* Rh3Ta on amorphous HfO2: ML-r2SCAN (remark: a learned potential made the glass; this method failed a lab check) eWF 4.36 eV
* a-HfO₂ covered by crystalline Be₃HfN₄: ML-r2SCAN (remark: a learned potential made the glass; this method failed a lab check) eWF 3.94 eV
* a-ZrO₂ covered by GaNb: ML-r2SCAN (remark: a learned potential made the glass; this method failed a lab check) eWF 4.08 eV
* a-HfO₂ covered by AlTc: ML-r2SCAN (remark: a learned potential made the glass; this method failed a lab check) eWF 3.76 eV